Na2MnF6 (P21/c) by ML-HSE06 hybrid DFT -> electronic permittivity 2.15
monoclinic Ge₃O₄ (P2₁/c), Cl(O), in the growth limit that most favours this defect by ML-r2SCAN+rVV10 with HSE06 band edges (remark: further charges may be stable) -> formation energy with Fermi level in mid gap 1.84 eV
tetragonal Nb₅CrMn₄ (P4/mmm) by ML-r2SCAN meta-GGA -> bulk modulus 225 GPa
monoclinic HfCd₂Sn₈Ge₂S₁₃ (C2/m) by ML-HSE06 with spin-orbit coupling where it matters, averaged at 300 K, over all directions -> mean hole mass in HSE06 0.36 mₑ
TiN(001) on LaAlO3(10−10) (rhombohedral perovskite structure) by ML-r2SCAN+rVV10 with HSE06 band edges -> electron barrier 0.88 eV
Cu3Se2 on Ge(001) by ML-r2SCAN with HSE06 band edges (remark: this method failed a lab check) -> electron barrier 0.55 eV
tetragonal Np₃PSe₆ (I4/mmm) by ML-r2SCAN+rVV10 -> estimated band gap 0.00 eV
orthorhombic Sr₃CaO₄ (Cmmm), Fe(Sr) by ML-r2SCAN with HSE06 band edges (remark: further charges may be stable) -> transition level above valence band (+1/0) 2.45 eV